Values estimated by a neural network for known or invented materials (not first-principles results)

[ML-r²SCAN+U and HSE06] Bi₂FeSnO₆ (P1, triclinic): low-frequency dielectric constant = 36
[ML-r²SCAN+rVV10 with HSE06 band edges] tetragonal Ba₂Nb₅O₉(001) deposited on tetragonal CaHCl(001) (remark: this method failed a lab check): electron injection barrier = 0.4 eV
[ML-r2SCAN] Sr₃GeP₄ (Pnma, orthorhombic): hole effective mass m_h* = 0.7 m_0
[ML-HSE06] Cs₂TiW₃O₁₂ (R3m, rhombohedral), (011̄8) surface plane, from the bulk band edges: E_vac − E_VBM = 8.2 eV